# Output of a DFT surrogate for possibly hypothetical materials (not first-principles results)

* Sn₄NGe₃ in Pm3̄m: ML-r2SCAN+rVV10 fraction of incident sunlight absorbed by an opaque specimen 21.9 %
* BaSrYGe₃Rh₄ in P4̄m2: ML-r2SCAN fraction of incident sunlight absorbed by an opaque specimen 49.8 %
* Sr6Y5Mg4Ge8B in R3m: ML-r2SCAN fraction of incident sunlight absorbed by an opaque specimen 56.0 %
* LaAl2ZnCuNi15 in Pm: ML-r2SCAN fraction of incident sunlight absorbed by an opaque specimen 35.1 %
* BaMg3P in P21/m: ML-r2SCAN fraction of incident sunlight absorbed by an opaque specimen 50.8 %
* La₃Co₄Al₂ in C2/m: ML-r2SCAN fraction of incident sunlight absorbed by an opaque specimen 40.5 %
* La₇Ru₂Ga₂ in Imm2: ML-r2SCAN fraction of incident sunlight absorbed by an opaque specimen 39.3 %
* Ni₄CuZn₅ in P4/mmm: ML-r2SCAN fraction of incident sunlight absorbed by an opaque specimen 34.2 %
* Tm3PtAg2 in P-3m1: ML-r2SCAN+rVV10 fraction of incident sunlight absorbed by an opaque specimen 37.6 %
* RhAuSn₂ in R3̄m: ML-r2SCAN fraction of incident sunlight absorbed by an opaque specimen 38.5 %
* Y₃PtNi₃Si₂ in P6̄2m: ML-r2SCAN fraction of incident sunlight absorbed by an opaque specimen 45.3 %
* Eu4Te3Ir2I4Br in R3: ML-r2SCAN+rVV10 fraction of incident sunlight absorbed by an opaque specimen 76.8 %